Machine-learning estimates for known or invented materials.

IrO2(110)/1L-WSSe (Se side down); ML-r2SCAN+rVV10 with HSE06 band edges (remark: this method failed a lab check); Schottky barrier Φ_n 1.92 eV
Ag(111)/1L-ZrSe2; ML-r2SCAN+rVV10 with HSE06 band edges (remark: this method failed a lab check); Schottky barrier Φ_n 0.21 eV
Nb2CS2/1L-WSi2N4; ML-r2SCAN+rVV10 with HSE06 band edges (remark: this method failed a lab check); Schottky barrier Φ_n 2.37 eV
Ca2N/1L-MoSi2N4; ML-r2SCAN+rVV10 with HSE06 band edges (remark: this method failed a lab check); Schottky barrier Φ_n -0.19 eV
Zn(10-10)/1L-ZrSe2; ML-r2SCAN+rVV10 with HSE06 band edges (remark: this method failed a lab check); Schottky barrier Φ_n 0.26 eV
Td-WTe2/1L-MoSSe (Se side down); ML-r2SCAN+rVV10 with HSE06 band edges (remark: this method failed a lab check); Schottky barrier Φ_n 0.97 eV
monolayer GeSe on Ni(111); ML-r2SCAN+rVV10 with HSE06 band edges (remark: this method failed a lab check); Schottky barrier Φ_n 0.88 eV
Zr(0001)/1L-SnS; ML-r2SCAN+rVV10 with HSE06 band edges (remark: this method failed a lab check); Schottky barrier Φ_n 1.06 eV
Ti(0001)/1L-ZrNCl; ML-r2SCAN+rVV10 with HSE06 band edges (remark: this method failed a lab check); Schottky barrier Φ_n -0.23 eV
monolayer PbI2 on W(111); ML-r2SCAN+rVV10 with HSE06 band edges (remark: this method failed a lab check); Schottky barrier Φ_n -0.32 eV
monolayer BiOBr on RhTe2; ML-r2SCAN+rVV10 with HSE06 band edges (remark: this method failed a lab check); Schottky barrier Φ_n 0.23 eV
monolayer ZrSe2 on TaSe2; ML-r2SCAN+rVV10 with HSE06 band edges (remark: this method failed a lab check); Schottky barrier Φ_n 0.64 eV
ZrSiTe/1L-ZrNCl; ML-r2SCAN+rVV10 with HSE06 band edges (remark: this method failed a lab check); Schottky barrier Φ_n 0.34 eV
1T-TaSe2/1L-Bi2Se3; ML-r2SCAN+rVV10 with HSE06 band edges (remark: this method failed a lab check); Schottky barrier Φ_n -0.38 eV
Pt3Sn(111)/1L-HfS2; ML-r2SCAN+rVV10 with HSE06 band edges (remark: this method failed a lab check); Schottky barrier Φ_n 0.44 eV
Td-WTe2/1L-PdSe2; ML-r2SCAN+rVV10 with HSE06 band edges (remark: this method failed a lab check); Schottky barrier Φ_n 1.09 eV